Surrogate-model predictions

With estimated r2SCAN+rVV10, we obtain for a film of tetragonal Y₂BiO₂ (101) on hexagonal TlInS₂ (0001) (remark: this method failed a lab check: work of separation) a work of separation of 1 J/m². With estimated r2SCAN+rVV10, we obtain for I41/a ZrGeO4(112) on I41/amd TbVO4(100) a work of separation of 1.71 J/m². Calculations on Fd-3m NdMg2(111) on P63/mmc Lu(0001) with estimated r2SCAN+rVV10 yield a work of separation of 2.25 J/m². Calculations on a film of hexagonal TiB₂ (101̄1) on triclinic In₄Sn₃O₁₂ (001) with estimated r2SCAN+rVV10 (remark: this method failed a lab check: work of separation) yield a work of separation of 2.85 J/m². With estimated r2SCAN+rVV10, we obtain for a film of cementite-type Cr₃C (010) on MAX-phase Zr₂InN (0001) a work of separation of 4.92 J/m². With estimated r2SCAN+rVV10, we obtain for a film of orthorhombic GdAlO₃ (100) on tetragonal HgCdTe₂ (100) [zincblende (110)] a work of separation of 0.39 J/m². With estimated r2SCAN+rVV10, we obtain for R-3c Al2O3(0001) on R-3m BaGeF6(11-20) a work of separation of 0.81 J/m². With estimated r2SCAN+rVV10, we obtain for a film of FeB-type ZrGe (110) on C49 ZrSi₂ (010) a work of separation of 2.61 J/m².